Neural-network predictions for possibly hypothetical materials (not simulated directly)

ML-r2SCANh run on Mg5HgS6 (C2/c) finished: electronic permittivity = 5.56
ML-DFT-r2SCAN run on CuSnYSe4 (Imma), (101) surface finished: surface energy = 0.38 J/m2
an ML model of a dielectric-dependent hybrid+SOC run on β-Al0.25Ga1.75O3–β-In0.5Ga1.5O3 heterointerface on a (010) β-Y2O3 substrate (remark: this method failed a lab check) finished: electron barrier from the first layer into the second = -0.58 eV
ML-DFT-r2SCAN run on amorphous Ge44Te37Si19 (remark: a learned potential made the glass) finished: static dielectric constant = 20.5
ML-DFT-r2SCAN run on Ca2CuO2Se (P212121) finished: bulk modulus = 78 GPa
ML-r2SCAN+rVV10 with HSE06 band edges run on single-layer ZrS3/Rh(111) interface (remark: this method failed a lab check) finished: electron barrier = 0.34 eV
ML-DFT-r2SCAN run on orthorhombic MgZn2Te3 (Pmm2, #25), (012) surface plane finished: surface energy = 0.34 J/m2
ML-DFT-r2SCAN run on amorphous SiO2/HfO2 with a mixed-oxide dipole layer (75% W, 25% Rb) (remark: a learned potential made the glass; this method failed a lab check; the HfO2 is largely crystalline) finished: threshold shift = -0.877 V